Estimated by a model fitted to DFT

tetragonal CdZnTe2(100) [zincblende (110)] covered by C15 YPt2(110) was studied in estimated r2SCAN+rVV10 (remark: this method failed a lab check: work of separation), where its work of separation equals 1.29 J/m².

fcc Cu(110) covered by CrB-type NiB(110) was studied in estimated r2SCAN+rVV10, where its work of separation equals 3.04 J/m².